{"formula": "orthorhombic Ba₂Y₂S₅", "sg": "Pnma", "case": "(2 1 0) facet", "xc": "ML-r²SCAN", "ionisation energy [eV]": 5.06}
{"formula": "orthorhombic CoInZrS₃", "sg": "Cmcm", "case": "(0 0 1) facet", "xc": "ML-r2SCAN+rVV10", "ionisation energy [eV]": 4.94}
{"formula": "rhombohedral La₉Sm₃W₂Se₆O₁₈", "sg": "R3̄", "case": "(145̄0) facet", "xc": "ML-r²SCAN", "remark": "4f levels left out", "ionisation energy [eV]": 4.60}
{"formula": "tetragonal AcAgF₄", "sg": "P4/mmm", "case": "(1 0 1) facet", "xc": "ML-r²SCAN", "ionisation energy [eV]": 6.04}
{"formula": "monoclinic TlBi₂I₃", "sg": "C2/m", "case": "(1 0 0) facet", "xc": "ML-r2SCAN+rVV10", "ionisation energy [eV]": 5.37}
{"formula": "tetragonal Cu₂BeSiS₄", "sg": "I4̄", "case": "(2 1 1) facet", "xc": "ML-r2SCAN+rVV10", "ionisation energy [eV]": 5.47}
{"formula": "β-Mg₃Sb₂", "case": "(1 1 1) facet", "xc": "ML-r2SCAN+rVV10", "ionisation energy [eV]": 4.54}
{"formula": "tetragonal CuReO₄", "sg": "I4̄", "case": "(1 0 0) facet", "xc": "ML-r2SCAN+U", "ionisation energy [eV]": 6.90}